A fitted model's guesses for materials that may not exist.

Crystal; Space group; Case; Method; Remark; Result
ZrRhCu₄; P-4m2, no. 115; -; ML-r²SCAN; -; predicted band gap 0.00 eV
Pbcn Rh2S3(010) on I-42d CuGaSe2(101); -; -; ML-r2SCAN+rVV10; this method failed a lab check; work of separation 0.87 J/m²
KY₂₁In₇SbS₄₄; Ia-3, no. 206; T = 300 K; ML-r2SCAN+rVV10; -; isotopically pure lattice thermal conductivity 1.52 W/(m K)
monolayer tin disulfide in contact with lead(100); -; -; ML-r2SCAN+rVV10; -; unrelaxed work of separation 0.46 J/m²
magnesium silicon nitride (MgSiN₂); R-3m, no. 166; T = 300 K; ML-r²SCAN; -; isotopically pure lattice thermal conductivity 45 W/(m K)
ScV₁₄Cr; Cmmm, no. 65; -; ML-r²SCAN; -; plasma frequency 4.04 eV
Ca₆AgIn₅; Cmmm, no. 65; -; ML-r²SCAN; -; plasma frequency 4.96 eV
Sr₂PmHN₂; Cmcm, no. 63; -; ML-r2SCANh; -; static dielectric constant 27.8
Ag alloyed with H (T = 750 K); -; -; ML-r²SCAN; -; free energy of segregation to grain boundaries 0.01 eV
Sc₃In on a 6H-SiC(0001) substrate; -; -; ML-r2SCAN with HSE06 band edges; this method failed a lab check; electron barrier 0.88 eV
Zr₆Rh₅Pd; Immm, no. 71; -; ML-r²SCAN; -; predicted band gap 0.00 eV
molybdic anhydride (MoO₃); Cmcm, no. 63; (010) surface plane; ML-r2SCAN+rVV10; -; ionization energy 8.19 eV
Te₇₅Sb₁₀Se₁₀Ga₅ glass; -; -; an ML model of a learned potential; -; density 5.73 g/cm³
copper(111) bonded to gallium oxide (100) (β-gallia structure); -; -; ML-r2SCAN+rVV10 with HSE06 band edges; -; electron barrier 0.60 eV
Ba₁₂Co₃VO₂₈; P1, no. 1; -; ML-HSE06; -; predicted band gap 1.52 eV
monolayer zirconium trisulfide in contact with silver(110); -; -; ML-r2SCAN+rVV10; -; unrelaxed work of separation 0.76 J/m²